README: all listed values are machine-learned estimates of what the stated method would give and should not be cited as calculations or measurements. Some random noise has been added.

ML-r2SCAN+rVV10 predicts the work of separation after relaxation for Pt(001)/Pd-ended delafossite-type PdCoO2(0001) with O at 3/4 monolayer coverage between film and substrate (remark: this method has passed no lab check, and failed one on pairs that react) to be 3.2 J/m2.
Note that the ML-r2SCAN work of separation (relaxed, with the impurity staying on whichever surface gives the lower energy) for Sr(111) on Ta2C(01-11) (anti-CdI2 structure) with 0.78 ML of N trapped beneath the film (remark: not checked against measurements) is about 1.9 J/m².
For a single Ag interstitial trapped by a vacancy decorated with three Se on adjacent substitutional sites in silicon, ML-HSE06 gives the neutral-interstitial binding energy as about 2.4 eV.
In ML-r2SCAN, the segregation energy (negative when the best interface site is more stable than a site inside the semiconductor) associated with an interstitial Cr atom at the boundary between Si(001) and a film of GdSi2 (ThSi2 type) (remark: an idealized interface) is -1.4 eV.
Our ML-r2SCAN estimate of the film-substrate work of separation (including relaxation, with the impurity remaining on the surface where it is more stable) for NiAl(110) on Ni2Si(210) (Co2Si structure) with a sheet density of 1.4e15 Cl atoms per cm² trapped beneath the film (remark: not checked against measurements) is 1.0 J/m2.
The entry for the Fe(110)/MoB(112) (α-MoB structure) stack with 1.3e15 atoms/cm² of C between the layers (remark: this method has passed no lab check, and failed one on pairs that react) records the ML-r2SCAN+rVV10 work of adhesion (energy per area to part the interface into relaxed surfaces, leaving the impurity where the energy is lower) as about 2.7 J/m2.
What does ML-r2SCAN give for the relaxed interfacial work of separation of CuAu(101) on TiSi(210) (FeB structure) with 6.2e14 P atoms per square centimetre between them (remark: not checked against measurements)? 1.1 J/m².
The table lists the ML-r2SCAN solute segregation energy (energy with the dopant at its preferred interface site less that with it in the semiconductor) for substitutional P on the Ge site in the interfacial region of Li/Ge(110) (remark: an idealized interface) as -1.29 eV.
The table lists the ML-HSE06 defect-pair binding energy for the B_i defect with a single Cl interstitial as its nearest neighbour in Ge (Fd-3m) (remark: all defects neutral) as 0.9 eV.
Result for interstitial Li at the SiGe(001) face beneath a layer of amorphous Ca0.8Ge0.2O1.2 (remark: an idealized interface; a learned potential made the glass), ML-r2SCAN level, bulk-to-interface segregation energy: about -1.1 eV.
The ML-r2SCAN number for the interfacial dopant segregation energy of the amorphous Al2O3/Si(001) heterointerface hosting the F_i defect (remark: an idealized interface; a learned potential made the glass) is -2.7 eV.
With ML-r2SCAN, the segregation energy (final minus initial energy as the dopant leaves the semiconductor interior for the best interface site) for the Si_Ge substitutional defect in the interfacial region of Zr2Rh/Ge(111) (remark: an idealized interface) is 0.04 eV.
With the ML-r2SCAN+rVV10 functional, the work of separation for Ni(111) deposited over a sheet density of 8.7e14 H atoms per cm² on baddeleyite-type ZrO2(001) (remark: this method failed a lab check: a work of adhesion's change between two substrates) works out to about 0.9 J/m2.
Here the incremental binding energy (separate cluster and interstitial minus the combined complex, all neutral) for the complex formed when an extra Li atom between lattice sites joins the Se4V cluster in silicon is given by ML-HSE06 as about 1.2 eV.
If you need the segregation energy (dopant energy at the best interface site minus that inside the semiconductor) for one Ag atom in an interstitial position placed at the Pt2Si-on-SiGe(110) interface (remark: an idealized interface), ML-r2SCAN gives about -2.2 eV.
The ML-r2SCAN data give the best-site segregation energy (interface minus semiconductor interior) for C on a host lattice site at the plane of contact between TiPt3 and Si(111) (remark: an idealized interface) as about -0.3 eV.
